Surrogate-model predictions

tetragonal W<sub>5</sub>Si<sub>3</sub> (101)/hexagonal Hf (0001); ML-estimated r²SCAN+rVV10; work of separation 4.6 J/m²
cubic Mo<sub>3</sub>Ga (110)/tetragonal TiSb<sub>2</sub> (110); ML-estimated r²SCAN+rVV10; work of separation 3.6 J/m²
C2/m Ni3Sn4(001) on P-3m1 TiTe2(0001); ML-estimated r²SCAN+rVV10; work of separation 0.79 J/m²
Fd-3m Si(111) on P212121 Ag2SiO3(010); ML-estimated r²SCAN+rVV10; work of separation 2.59 J/m²
antiperovskite Ti<sub>3</sub>InN (111)/orthorhombic InS (101); ML-estimated r²SCAN+rVV10 (remark: this method failed a lab check: work of separation); work of separation 2.71 J/m²
c-BN (111)A/monoclinic TiS<sub>3</sub> (001); ML-estimated r²SCAN+rVV10; work of separation 0.39 J/m²
orthorhombic Cu<sub>3</sub>Ge (100)/cubic NiAl (111); ML-estimated r²SCAN+rVV10; work of separation 3.07 J/m²
δ-NbN (100)/orthorhombic Cu<sub>2</sub>GeTe<sub>3</sub> (121); ML-estimated r²SCAN+rVV10; work of separation 1.17 J/m²
cubic RbBr (100)/rock-salt MgO (100); ML-estimated r²SCAN+rVV10; work of separation 0.26 J/m²
orthorhombic TiSi (110)/rhombohedral Ni<sub>3</sub>C (11-23); ML-estimated r²SCAN+rVV10; work of separation 3.85 J/m²
rhombohedral Ca<sub>2</sub>PI (0001)/hexagonal CdSe (0001)A; ML-estimated r²SCAN+rVV10; work of separation 0.84 J/m²
hexagonal AlN (0001)A/6H SiC (0001)B; ML-estimated r²SCAN+rVV10; work of separation 7.32 J/m²
monoclinic Co₂Al₉(101)/cubic Cs₂PtCl₆(111) stack; ML-estimated r²SCAN+rVV10 (remark: this method failed a lab check: work of separation); work of separation 0.84 J/m²
tetragonal Hf<sub>2</sub>Si (001)/cubic YPt<sub>3</sub> (100); ML-estimated r²SCAN+rVV10; work of separation 6.14 J/m²
fcc Ni (100)/orthorhombic ScGe<sub>2</sub> (021); ML-estimated r²SCAN+rVV10; work of separation 3.4 J/m²
trigonal PtSe<sub>2</sub> (0001)/tetragonal La<sub>2</sub>Pd<sub>2</sub>O<sub>5</sub> (100); ML-estimated r²SCAN+rVV10 (remark: this method failed a lab check: work of separation); work of separation 0.47 J/m²
tetragonal PdHg (101)/orthorhombic W<sub>2</sub>C (010); ML-estimated r²SCAN+rVV10; work of separation 2.99 J/m²
B2 TiRe (110)/rhombohedral BiI<sub>3</sub> (01-12); ML-estimated r²SCAN+rVV10 (remark: this method failed a lab check: work of separation); work of separation 2.12 J/m²
cubic PbSe (100)/orthorhombic Ba<sub>2</sub>PdF<sub>6</sub> (100); ML-estimated r²SCAN+rVV10; work of separation 0.75 J/m²
fcc Pd (111)/monoclinic CoGe (001); ML-estimated r²SCAN+rVV10; work of separation 3.54 J/m²
Fddd InOF(101) on Pnnm CaCl2(100); ML-estimated r²SCAN+rVV10; work of separation 0.82 J/m²
rhombohedral Pt<sub>2</sub>Te<sub>3</sub> (0001)/cubic YPd<sub>3</sub> (110); ML-estimated r²SCAN+rVV10; work of separation 1.73 J/m²
Be (0001)/corundum-structured In<sub>2</sub>O<sub>3</sub> (11−20); ML-estimated r²SCAN+rVV10 (remark: this method failed a lab check: a work of adhesion's change between two substrates); work of separation 2.17 J/m²
monoclinic NbAs<sub>2</sub> (20-1)/fcc Al (110); ML-estimated r²SCAN+rVV10; work of separation 1.76 J/m²
tetragonal MnIr (101)/hexagonal LaBr<sub>3</sub> (10-10); ML-estimated r²SCAN+rVV10 (remark: this method failed a lab check: work of separation); work of separation 0.65 J/m²
tetragonal Sn (101)/orthorhombic Y<sub>3</sub>GaO<sub>6</sub> (110); ML-estimated r²SCAN+rVV10 (remark: this method failed a lab check: work of separation); work of separation 0.71 J/m²
hexagonal AlB<sub>2</sub> (0001)/rhombohedral Ti<sub>8</sub>C<sub>5</sub> (0001); ML-estimated r²SCAN+rVV10; work of separation 6.78 J/m²
Pm-3m Sr3SnO(110) on P-6m2 WC(10-10); ML-estimated r²SCAN+rVV10; work of separation 1.62 J/m²
bcc Na (111)/orthorhombic Mo<sub>2</sub>C (101); ML-estimated r²SCAN+rVV10; work of separation 1.53 J/m²
hexagonal Co (10-10)/cubic NaCl (100); ML-estimated r²SCAN+rVV10 (remark: this method failed a lab check: work of separation); work of separation 0.84 J/m²
perovskite GdScO<sub>3</sub> (100)/perovskite GdGaO<sub>3</sub> (100); ML-estimated r²SCAN+rVV10; work of separation 3.21 J/m²
P42/mnm RuO2(101) on Pnma NiGe(011); ML-estimated r²SCAN+rVV10; work of separation 1.5 J/m²